Machine-learning estimates, not calculations

When a single K interstitial paired with an empty Zr lattice site at nearest-neighbour distance in monoclinic ZrO2 (P21/c) is calculated with ML-predicted HSE06 (remark: shallow levels aren't counted), the transition level below conduction band (-1/-3) is 3.33 eV. When a Si_O substitution beside substitutional Lu on the Hf sublattice in monoclinic HfO2 is calculated with ML-HSE06 (remark: shallow levels aren't counted), the transition level below conduction band (+3/+1) is 2.79 eV. When F on O's site next to Ga on O's site in bixbyite In2O3 is calculated with ML-estimated HSE06 (remark: shallow levels aren't counted), the energy of the +2/+1 transition below the conduction band bottom is 0.79 eV. We ran estimated HSE06 on a tellurium atom occupying a silicon site beside sulfur at a carbon site in 4H-SiC (remark: shallow levels aren't counted) and found that its ε(+2/+1) measured down from the conduction band edge is 0.89 eV.